Values estimated by a neural network for real and hypothetical materials.

| Crystal | Functional | Valence band discontinuity ΔE_v (positive if higher in the film) [eV] |
|---|---|---|
| P63mc ZnS(10-10) [4H polytype]/Pnma Sb2S3(100) | ML-r²SCAN+rVV10 with HSE06 band edges | -0.33 |
| Fm-3m BaSe(100) on 6H SiC(10-10) | ML-r²SCAN+rVV10 with HSE06 band edges | -0.37 |
| Fm-3m NaI(100)/F-43m GaP(111)B, lattice match 2 | ML-r²SCAN+rVV10 with HSE06 band edges | -1.55 |
| Fm-3m HfO2(110)/C2/m MgV2O6(001) | ML-r²SCAN+rVV10 with HSE06 band edges | 0.63 |
| P21/c LaTaO4(100)/Fm-3m BaTe(100), lattice match 2 | ML-r²SCAN+rVV10 with HSE06 band edges | -2.81 |
| Fm-3m LiI(110)/Cmc21 BaZnF4(010) | ML-r²SCAN+rVV10 with HSE06 band edges | 3.89 |
| P4/nmm LaSF(001)/I41/amd Mg2NF(001) | ML-r²SCAN+rVV10 with HSE06 band edges | -1.23 |
| P63/mmc WSe2(0001)/R-3c AlF3(0001) | ML-r²SCAN+rVV10 with HSE06 band edges | 7.04 |